# Learned estimates of DFT results for possibly hypothetical materials (not first-principles results)

Task: estimate the ML-r²SCAN+rVV10 result for triclinic ordered Cs0.4K0.2Rb0.4Cl (P-1).
Answer: conduction-band effective mass 0.4 m₀

Q: What does ML-r²SCAN give for tetragonal Bi2AlNaSeO4 (P4/mmm)?
A: The conduction-band effective mass is 0.22 m₀.

Q: What does ML-r²SCAN+rVV10 give for Cs2PdCl2F2 (Cmmm)?
A: The conduction-band effective mass is 1.9 m₀.

Task: estimate the ML-r²SCAN+U+rVV10 result for tetragonal FeBaBr4 (I4_1/amd).
Answer: conduction-band effective mass 16 m₀